Approximate values from a learned model for known or invented materials (not first-principles results).

When Ac3Au2 (R-3, No. 148) is calculated with ML-r2SCAN, the shear modulus is 11.2 GPa.